# A fitted model's guesses for materials that may not exist

| Compound | Space group | Functional | Zero-frequency electronic birefringence Δn(0) |
|---|---|---|---|
| Mg13O12(O2) | R-3 | ML-r2SCAN shifted to the HSE06 gap | 0.0070 |
| BiSb₃Te₆ | R3̄m | ML-r2SCAN+rVV10 shifted to the HSE06 gap | 0.51 |
| MgIBr | P2₁/m | ML-r2SCAN+rVV10 shifted to the HSE06 gap | 0.037 |
| TlHgAsF6 | Cm | ML-r2SCAN+rVV10 shifted to the HSE06 gap | 0.164 |
| C₁₆H₁₃FO₂Se | P1̄ | ML-r2SCAN+rVV10 shifted to the HSE06 gap | 0.35 |
| Ra2Mg7F18 | P-1 | ML-r2SCAN+U shifted to the HSE06 gap | 0.0044 |
| TlZnO2 | C2/m | ML-r2SCAN+U shifted to the HSE06 gap | 0.28 |
| Sn₈Dy₁₆Se₅S₃₅ | P2 | ML-r2SCAN shifted to the HSE06 gap | 0.041 |
| C₈H₈N₆AlS₂ | P2₁/c | ML-r2SCAN+rVV10 shifted to the HSE06 gap | 0.257 |
| Y₂SiAt₂ | P3̄m1 | ML-r2SCAN+rVV10 shifted to the HSE06 gap | 0.94 |
| Li4AlB2H12N3 | R-3 | ML-r2SCAN shifted to the HSE06 gap | 0.0129 |
| MnCa₂Cl₆ | Pnnm | ML-r2SCAN+U+rVV10 shifted to the HSE06 gap | 0.0256 |
| CsIrF4 | P-62m | ML-r2SCAN+U shifted to the HSE06 gap | 0.058 |
| CdGa2S4 | P2/m | ML-r2SCAN+rVV10 shifted to the HSE06 gap | 0.075 |
| Ni₃Am₂LiB₄O₁₄ | P1̄ | ML-r2SCAN+U shifted to the HSE06 gap | 0.38 |
| MgNaKO₂ | P4̄ | ML-r2SCAN+U shifted to the HSE06 gap | 0.0094 |
| LaPS₄ | P2₁/m | ML-r2SCAN+rVV10 shifted to the HSE06 gap | 0.124 |
| Sc2PtAcO6 | P1 | ML-r2SCAN+U shifted to the HSE06 gap | 0.126 |
| Tl3SbS3 | P21/m | ML-r2SCAN+rVV10 shifted to the HSE06 gap | 0.183 |
| MnPO₅H | P1̄ | ML-r2SCAN+U shifted to the HSE06 gap | 0.132 |
| NbZr₃Ni₄F₂₄ | Pm | ML-r2SCAN+U shifted to the HSE06 gap | 0.028 |
| GaInTeO₆ | C2/c | ML-r2SCAN+U shifted to the HSE06 gap | 0.038 |
| RbV2SbO8 | Pnma | ML-r2SCAN shifted to the HSE06 gap | 0.048 |
| CaSi2WS8 | P-1 | ML-r2SCAN shifted to the HSE06 gap | 0.264 |